Calculated results with some random noise added

{"compound": "4H-SiC", "space_group": "P63mc", "system": "Ge on Si's site next to S on C's site", "method": "approximate DFT-HSE06", "transition level above valence band (+2/+1) [eV]": 2.27}
{"compound": "corundum (Al2O3)", "system": "Zr-Zr pair (Zr(Al)–Zr(Al))", "method": "approximate DFT-HSE06", "transition level above valence band (-1/-2) [eV]": 7.71}
{"compound": "GaN", "system": "Mn-Sc pair (Mn(Ga)–Sc(Ga))", "method": "approximate DFT-HSE06", "transition level above valence band (+1/0) [eV]": 1.04}
{"compound": "m-ZrO2", "system": "Mg-Mg pair (Mg(Zr)–Mg(Zr))", "method": "approximate DFT-HSE06", "remark": "the host may rearrange around Mg_Zr–Mg_Zr(0); the host may rearrange around Mg_Zr–Mg_Zr(-1)", "transition level above valence band (0/-1) [eV]": 1.48}